Estimates, from a fitted model

Columns: ML-estimated atomic volume Ω [Å³]; ML-estimated enthalpy of formation [eV/atom]; ML-estimated thermal conductivity [W/(cm K)]; ML-estimated polycrystalline bulk modulus [GPa]; ML-estimated θ_D [K]
B₅FeH₅Cl₃O: 13.4 -0.67 0.0214 14.6 271
BrTe: 33 -0.25 0.0102 15.7 136
Li3Pr2Ga3O9: 11.2 -2.71 0.0297 123 485
Sb₇S₁₀: 24 -0.29 0.0129 26.9 213
Rh₈Cd₄₁: 20 -0.15 0.292 78 214
Li₀.₁K₀.₉C₆I₄O₂: 24 -0.21 0.0145 11.1 145
Ca3GeCl3: 27 -2.06 0.0209 36.1 334
PH₆B₃O: 10.8 -0.46 0.0369 9.4 293
Ir₄B₂O₁₀S (P2₁/c, #14): 10.8 -1.35 0.092 170 390
Cd₁₂Mn₁₇La₈O₅₈: 11.4 -2.22 0.0231 175 453
Bi₆As₉Se₄P₁₀O₂₀F₆₅ (P1̄, #2): 15.2 -2.30 0.0078 22.0 223
Ag₃AlB₂O₆ (P1̄, #2): 11.3 -1.90 0.0201 111 372
Sn₇ZrHf₄: 22 -0.49 0.120 104 264
InNaSe₂O₈: 13.8 -1.23 0.0278 36.1 302
Tl₂Ir (I4/mcm, #140): 21 0.12 0.114 85 161
La₁₆B₄Br₂₃ (C2/m, #12): 31 -1.82 0.0080 31.6 171
YNaP₂O₇ (P2₁/c, #14): 13.3 -2.99 0.0199 62 460
NaLaTeO: 24 -2.40 0.0245 47.1 228
K4H6Se2O11 (Fdd2): 14.0 -1.36 0.0118 22.8 274
LaRb₂CsBr₆: 42 -2.14 0.00501 12.5 120
Ba2Zn: 44 -0.15 0.132 14.7 143
Ag₂Mg₃Ca₂Cl₁₂: 24 -2.04 0.0083 29.1 222
SmSrBrO₂: 20 -3.31 0.0219 70 288
K₂O₈PrRbSb₂: 16.6 -2.24 0.0167 64 344
Ru₄Ba₁₁O₂₄: 15.8 -2.29 0.0129 87 294
Ir₄Zn₄Dy₈Ba₁₃O₃₇: 14.8 -2.81 0.0178 125 337
Si₃TePH₉OF₄: 14.1 -1.04 0.0123 9.6 200
NbVGeB: 13.0 -0.62 0.273 203 523
Cl₂MgO₃Sb₂: 18.8 -1.79 0.0185 35.3 263
AsPF₈: 15.1 -2.47 0.0108 9.3 184
Ni₂Ce₂O: 17.8 -1.35 0.073 92 241
Cu₂NbBa₈H₈N₄F₆: 17.1 -1.78 0.0139 45.6 255